Surrogate-model predictions

film of LaMg (100) on RbSmS2 (10-11) by ML-predicted r²SCAN+rVV10 (remark: this method failed a lab check: work of separation) => work of separation 1.06 J/m²
film of TaSb2 (10-1) on Hf2N2S (0001) by ML-predicted r²SCAN+rVV10 (remark: this method failed a lab check: work of separation) => work of separation 0.5 J/m²
Ba (110) deposited on VB (111) (CrB type) by ML-predicted r²SCAN+rVV10 (remark: this method has passed no lab check, and failed one on pairs that react) => work of separation 2.07 J/m²
film of Cs (110) on CeO2 (110) by ML-predicted r²SCAN+rVV10 (remark: this method failed a lab check: work of separation) => work of separation 0.85 J/m²
Pm-3m Cu3Au(100) on R-3m NaLuS2(10-14) by ML-predicted r²SCAN+rVV10 (remark: this method failed a lab check: work of separation) => work of separation 1.17 J/m²
film of LaPb3 (110) on ScAlN2 (010) [wurtzite (10-10)] by ML-predicted r²SCAN+rVV10 (remark: this method failed a lab check: work of separation) => work of separation 1.64 J/m²
film of Li (110) on hexagonal Co (0001) by ML-predicted r²SCAN+rVV10 => work of separation 2.15 J/m²
film of Nb3Au (100) on NdHg (100) by ML-predicted r²SCAN+rVV10 => work of separation 3.17 J/m²